CePdCu in Imma by ML-DFT (r2SCAN) → K0 94 GPa
GeSiTe₃ in R-3, Sb-on-Te substitution (Sb_Te) by ML-r2SCAN+rVV10 with HSE06 band edges (remark: further charges may be stable) → (0/-) level relative to the valence band maximum 0.2 eV